Task: estimate the ML-r2SCAN result for K₂Ag₄S₃ in C2/m.
Answer: r2SCAN band gap without spin-orbit coupling 0.36 eV

Task: estimate the ML-r2SCAN result for In₂GeTe₄ in I4̄.
Answer: r2SCAN band gap without spin-orbit coupling 0.60 eV

Q: What does ML-r2SCAN give for PdSnSe₄ in C2/m?
A: The r2SCAN band gap without spin-orbit coupling is 0.20 eV.

Task: estimate the ML-r2SCAN result for FrCu2Cl3 in Cmcm.
Answer: r2SCAN band gap without spin-orbit coupling 2.01 eV

Task: estimate the ML-r2SCAN result for C₁₄H₁₆Se₂O₈Ca in P1̄.
Answer: r2SCAN band gap without spin-orbit coupling 3.22 eV

Q: What does ML-r2SCAN give for C₁₂H₁₁BrSr₂O₂S in P1̄?
A: The r2SCAN band gap without spin-orbit coupling is 3.53 eV.

Task: estimate the ML-r2SCAN result for CsRb₄La₃Sb₂S₁₀ in Pnma.
Answer: r2SCAN band gap without spin-orbit coupling 2.40 eV

Task: estimate the ML-r2SCAN result for Ca₄H₁₃C₁₀IO₈ in P4₂/nnm.
Answer: r2SCAN band gap without spin-orbit coupling 4.43 eV